PaON (space group P21/c), (11-1) surface by ML-r2SCAN meta-GGA -> occupied surface-state level above the bulk VBM 0.180 eV
BaMgMnF7 (space group P21/c), (12-1) surface by ML-r2SCAN+U -> occupied surface-state level above the bulk VBM 0.411 eV
Au2Hg2P2Si11 (space group Pnma, No. 62), (001) facet by ML-r2SCAN+rVV10 -> occupied surface-state level above the bulk VBM 0.181 eV
Mg3Ti2O7 (space group I4/mmm), (110) surface by ML-r2SCAN meta-GGA -> occupied surface-state level above the bulk VBM 0.197 eV
Sr3NiRu2O9 (space group P6_3/mmc, No. 194), (10-11) facet by ML-r2SCAN+U -> occupied surface-state level above the bulk VBM 0.356 eV
zircon-type holmium orthovanadate, (101) facet by ML-r2SCAN meta-GGA -> occupied surface-state level above the bulk VBM 0.240 eV
copper germanate (CuGeO3) (space group Pmma, No. 51), (001) facet by ML-r2SCAN+rVV10 -> occupied surface-state level above the bulk VBM 0.152 eV
KInO2 (space group R-3m, No. 166), (01-12) facet by ML-r2SCAN meta-GGA -> occupied surface-state level above the bulk VBM 0.248 eV
HgLu2O4 (space group Fd-3m, No. 227), (100) facet by ML-r2SCAN meta-GGA -> occupied surface-state level above the bulk VBM 0.230 eV
Rb2KRh(CO)6 (space group P2_1/c, No. 14), (011) facet by ML-r2SCAN meta-GGA -> occupied surface-state level above the bulk VBM 0.476 eV
TcP2O7 (space group P2_1, No. 4), (102) facet by ML-r2SCAN meta-GGA -> occupied surface-state level above the bulk VBM 0.500 eV
C8H12Cu2O8P2 (space group P21/c), (011) surface by ML-r2SCAN+rVV10 -> occupied surface-state level above the bulk VBM 0.194 eV
Ag2BaN2O7 (space group P4_2/mnm, No. 136), (110) facet by ML-r2SCAN meta-GGA -> occupied surface-state level above the bulk VBM 0.222 eV
LiInP2O7 (space group P21/c), (010) surface by ML-r2SCAN meta-GGA -> occupied surface-state level above the bulk VBM 0.61 eV
Y7ScSiGe7O28 (space group P6_3, No. 173), (10-10) facet by ML-r2SCAN meta-GGA -> occupied surface-state level above the bulk VBM 1.02 eV
potassium pyrosulfate (K2S2O7) (space group C2/c, No. 15), (11-1) facet by ML-r2SCAN meta-GGA -> occupied surface-state level above the bulk VBM 0.271 eV